Estimates, from a fitted model

Columns: ML-estimated electronic dielectric constant; ML-estimated atomic volume Ω [Å³]
Fe<sub>2</sub>S<sub>9</sub>SrYb<sub>4</sub>, 7.0, 21.9
V<sub>2.263</sub>Cr<sub>0.328</sub>Ti<sub>0.3256</sub>Ru<sub>0.0814</sub>O<sub>5</sub>, 6.7, 10.57
Ca<sub>2</sub>Se<sub>4</sub>Ti, 6.9, 26.2
FeGeSe<sub>3</sub>, 9.2, 22.4
K2I5Sb, 5.0, 43.3
F<sub>5</sub>GaSr, 2.06, 13.52
cubic Y<sub>0.3</sub>Mn<sub>0.7</sub>O<sub>1.9</sub> (Fm-3m), 6.0, 10.66
LiNbSiO5, 3.68, 11.57
S<sub>8</sub>SiV<sub>4</sub>, 11.3, 17.25
tetragonal Hf<sub>3</sub>S<sub>10</sub>Sr<sub>4</sub> (I4/mmm), 6.6, 24.1
CaN<sub>4</sub>Sr<sub>2</sub>W, 5.1, 17.10
Cs0.02Rb0.98V3O8, 4.34, 14.13
B<sub>5</sub>Cd<sub>2</sub>Na, 8.7, 12.17
KH2C3N2, 2.68, 13.01
Sr4Sn3O10, 3.71, 13.73
Eu<sub>2</sub>MnNiO<sub>6</sub>, 6.3, 11.06
thallium trichloride, 3.59, 28.7
Pnma TmTiO3, 4.28, 11.38
Se<sub>2</sub>Te, 14.0, 28.2
MnSiP2, 10.7, 18.42
P4/mmm Sc3Zn4FO8, 3.74, 11.79
Mn(CoF4)F, 2.51, 12.57
CoKMo<sub>2</sub>O<sub>8</sub>, 3.67, 15.97
Br<sub>8</sub>CCd<sub>2</sub>, 3.68, 30.5
Ge<sub>2</sub>SSb<sub>2</sub>Te<sub>4</sub>, 32.2, 28.2
Er<sub>5</sub>O<sub>18</sub>Sn<sub>4</sub>V, 4.09, 12.38
KSe3, 6.4, 29.5
LiNa2S4V, 4.73, 21.7
cadmium monochloride, 4.24, 25.8
F<sub>20</sub>Hf<sub>3</sub>Sr<sub>3</sub>Zn, 2.19, 13.79
Sr2CuS3, 5.6, 23.1
KO<sub>5</sub>V<sub>2</sub>, 4.07, 14.73